crystalline TiWN2/ZrO2 by ML-DFT-r2SCAN (remark: a learned potential made the glass; this method failed a lab check) => effective work function 3.73 eV
single-layer MoS2 on a Cu3Au(111) electrode by ML-r2SCAN+rVV10 with HSE06 band edges (remark: this method failed a lab check) => n-type SBH 0.50 eV